Estimated by a model fitted to DFT

When CoSn (0001) (P6/mmm) with a V3Ge (110) (Pm-3n) overlayer is calculated with ML-predicted r2SCAN+rVV10, the work of separation is 4.8 J m⁻².
We ran ML-predicted r2SCAN+rVV10 on a film of NiAl (110) on MnP-structured IrSi (011) (remark: this method has passed no lab check, and failed one on pairs that react) and found that its work of separation is 2.92 J m⁻².
We ran ML-predicted r2SCAN+rVV10 on TbPO4 (110) (I41/amd) with a TaN (10-10) (P-62m) overlayer (remark: this method failed a lab check: work of separation) and found that its work of separation is 2.24 J m⁻².
When P-3m1 Ag2F(10-10) on P-4m2 HgCdTe2(001) [zincblende (100)] is calculated with ML-predicted r2SCAN+rVV10 (remark: this method failed a lab check: work of separation), the work of separation is 0.65 J m⁻².
We ran ML-predicted r2SCAN+rVV10 on CaCd2Sb2 (10-11) (P-3m1) with a Ca2Ge (100) (Pnma) overlayer and found that its work of separation is 1.03 J m⁻².
When SrIn2P2 (0001) (P63/mmc) with a Mo3Ge (111) (Pm-3n) overlayer is calculated with ML-predicted r2SCAN+rVV10 (remark: this method failed a lab check: work of separation), the work of separation is 3.15 J m⁻².
We ran ML-predicted r2SCAN+rVV10 on Cu2CdSnTe4 (001) (I-42m) with a Rh2P (100) (Fm-3m) overlayer (remark: this method failed a lab check: work of separation) and found that its work of separation is 2.54 J m⁻².
When P63/mmc Ti(10-11) on P63/mmc Os(0001) is calculated with ML-predicted r2SCAN+rVV10, the work of separation is 5.91 J m⁻².
We ran ML-predicted r2SCAN+rVV10 on LiPd (10-10) (P-6m2) with a SrMg (110) (Pm-3m) overlayer and found that its work of separation is 2.41 J m⁻².
We ran ML-predicted r2SCAN+rVV10 on TaP (101) (I41md) with a CoSn2 (100) (I4/mcm) overlayer and found that its work of separation is 1.89 J m⁻².
When TmIn3 (100) (Pm-3m) with a TaSe3 (10-1) (P21/m) overlayer is calculated with ML-predicted r2SCAN+rVV10, the work of separation is 1.17 J m⁻².
We ran ML-predicted r2SCAN+rVV10 on MgS (100) (Fm-3m) with an YB2 (10-11) (P6/mmm) overlayer (remark: this method failed a lab check: work of separation) and found that its work of separation is 0.9 J m⁻².